Output of a DFT surrogate for real and hypothetical materials (not simulated directly):

Within ML-r²SCAN, hexagonal Si3B3O9P in P-6c2 is found to have a cohesive energy of 6.37 eV/atom.

Within ML-r²SCAN, hexagonal thallium fluoride TlF3 in P-62m is found to have a cohesive energy of 3.18 eV/atom.

Within ML-r²SCAN, TiFeIrHg in P-1 is found to have a cohesive energy of 4.49 eV/atom.

Within ML-r²SCAN, Mg2Zn3Fe2O8 in R-3m is found to have a cohesive energy of 4.61 eV/atom.